Surrogate-model predictions

4H-SiC, F_i–V_C center
functional: estimated DFT-HSE06
remark: shallow levels aren't counted
transition level ε(2+/+) measured from the VBM: 0.5 eV

m-HfO2, Mn_i–F_O center
functional: ML-estimated DFT-HSE06
remark: shallow levels aren't counted
transition level ε(−/2−) measured from the VBM: 5.42 eV